crystal & method & remark & E [GPa] \\
\hline
glassy Nb$_{22.3}$Ta$_{6.3}$O$_{71.4}$ & ML-r²SCAN+rVV10 & a learned potential made the glass & 69 \\
amorphous Ga45Zn31In24 oxide & ML-r²SCAN+rVV10 & a learned potential made the glass & 104 \\
glassy PN (atomic ratio P:N = 66:34) & ML-r²SCAN & a learned potential made the glass; the modulus is about 15% above a fully relaxed glass's & 74 \\
glassy ScSbTeSe (atomic ratio Sc:Sb:Te:Se = 10:45:24:21) & ML-r²SCAN+rVV10 & a learned potential made the glass & 26 \\
glassy Si–Mg–O–N (35.1 at.% Si, 4.8 at.% Mg, 30.7 at.% O and 29.5 at.% N) & ML-r²SCAN+rVV10 & a learned potential made the glass & 158 \\
glassy In$_{28.1}$W$_{7.5}$O$_{64.5}$ & ML-r²SCAN+rVV10 & a learned potential made the glass & 90 \\
glassy MgC (atomic ratio Mg:C = 31:69, 2.424 g/cc) & ML-r²SCAN+rVV10 & a learned potential made the glass & 178 \\
glassy Te$_{22.3}$Nb$_{5.3}$Hf$_3$Bi$_{2.3}$O$_{67.2}$ & ML-r²SCAN+rVV10 & a learned potential made the glass & 53 \\
glassy Ti$_{23.7}$La$_{8.2}$Ta$_{2.4}$O$_{65.7}$ & ML-r²SCAN+rVV10 & a learned potential made the glass & 108 \\
glassy Ga$_{22}$In$_{18}$O$_{60}$ & ML-r²SCAN+rVV10 & a learned potential made the glass & 113 \\
glassy GeSiAs (atomic ratio Ge:Si:As = 40:31:29) & ML-r²SCAN+rVV10 & a learned potential made the glass & 76 \\
glassy Te$_{27}$B$_{5.5}$La$_{2.1}$O$_{65.4}$ & ML-r²SCAN+rVV10 & a learned potential made the glass & 46 \\
amorphous Y92Al8 oxide & ML-r²SCAN+rVV10 & a learned potential made the glass & 113 \\
glassy Ge$_{25.5}$Li$_{15.6}$O$_{58.8}$ & ML-r²SCAN+rVV10 & a learned potential made the glass & 69 \\
amorphous Si39Y31Cr24Na6 oxide & ML-r²SCAN+rVV10 & a learned potential made the glass & 74 \\
amorphous Zr54Ti31Y10Hf5 oxide & ML-r²SCAN+rVV10 & a learned potential made the glass & 134 \\
glassy B$_{18.8}$Y$_{11.9}$Si$_{7.7}$O$_{61.5}$ & ML-r²SCAN+rVV10 & a learned potential made the glass & 74 \\
a-In0.74Sn0.17Zr0.09O1.63 & ML-r²SCAN+rVV10 & a learned potential made the glass & 113 \\
amorphous Te57Ta22Zr16La5 oxide & ML-r²SCAN+rVV10 & a learned potential made the glass & 61 \\
amorphous Ge41As10Se49 & ML-r²SCAN+rVV10 & a learned potential made the glass & 27 \\
glassy InTaTe (atomic ratio In:Ta:Te = 14:5:81) & ML-r²SCAN+rVV10 & a learned potential made the glass & 22 \\
amorphous Si58Zr42 oxide & ML-r²SCAN+rVV10 & a learned potential made the glass & 80 \\
non-crystalline TiTaNi (atomic ratio Ti:Ta:Ni = 52:32:16) & ML-r²SCAN & a learned potential made the glass; the modulus is about 15% above a fully relaxed glass's & 102 \\
glassy ZnSe (atomic ratio Zn:Se = 18:82) & ML-r²SCAN+rVV10 & a learned potential made the glass & 18 \\
glassy Nb$_{14}$La$_{8.7}$Ta$_{8.4}$O$_{68.9}$ & ML-r²SCAN+rVV10 & a learned potential made the glass & 76 \\
amorphous Hf94Cu6 oxynitride with 17% N & ML-r²SCAN+rVV10 & a learned potential made the glass & 155 \\
amorphous Ta46W42Ge12 oxide & ML-r²SCAN+rVV10 & a learned potential made the glass & 55 \\
amorphous Al50Ge35Hf15 oxide & ML-r²SCAN+rVV10 & a learned potential made the glass & 122 \\
glassy Ga–Al–O–N (23.4 at.% Ga, 20 at.% Al, 39.6 at.% O and 17 at.% N) & ML-r²SCAN+rVV10 & a learned potential made the glass & 148 \\
glassy BCN (atomic ratio B:C:N = 51:28:21, 3.231 g/cc) & ML-r²SCAN+rVV10 & a learned potential made the glass & 632 \\
glassy Al$_{27.3}$Si$_{6.8}$Hf$_{3.8}$O$_{62.1}$ & ML-r²SCAN+rVV10 & a learned potential made the glass & 138 \\
amorphous In38Si32S30 oxide & ML-r²SCAN+rVV10 & a learned potential made the glass & 62 \\